ML estimates for known or invented materials (not first-principles results).

[ML-RPBE] AlLi2N2 (R-3m), (01-15)-oriented surface: adsorption energy of OH by RPBE = -0.36 eV
[ML-RPBE] YMn4C3 (P4/mmm), (110)-oriented surface: adsorption energy of N by RPBE = -1.24 eV
[an ML model of the study of adsorption in HSE06+D4 (starting from r2SCAN's structures)] AlYOs2 (Fm-3m), (110) surface: adsorption energy of N by HSE06+D4 = -1.87 eV
[an ML model of the study of adsorption in HSE06 (starting from r2SCAN+rVV10's structures)] K2MgCdSb2 (R3m), (11-20)-oriented surface: adsorption energy of S by HSE06 = -0.75 eV